Rough figures, taken from calculations and perturbed at random

[approximate HSE06] 4H-SiC [P63mc], Al on Si's site next to Si on C's site: binding energy Eb ((Al_Si-Si_C) (q = -1) from Al_Si (q = -1) + Si_C (q = 0), isolated defects minus complex) = -0.28 eV
[approximate HSE06] monoclinic HfO2 [P2_1/c, No. 14], complex formed by barium substituting for hafnium and fluorine substituting for oxygen: binding energy Eb ((Ba_Hf-F_O) (q = -3) from Ba_Hf (q = -2) + F_O (q = -1), isolated defects minus complex) = 0.94 eV
[approximate HSE06] diamond cubic Si [Fd-3m, No. 227], complex formed by boron on a lattice site and a chromium interstitial: binding energy Eb (neutral pair from neutral constituents, isolated defects minus complex) = 1.41 eV
[approximate HSE06] low quartz (SiO2), complex formed by boron substituting for silicon and phosphorus substituting for silicon: binding energy Eb ((B_Si-P_Si) (q = 0) from B_Si (q = -1) + P_Si (q = +1), isolated defects minus complex) = 1.5 eV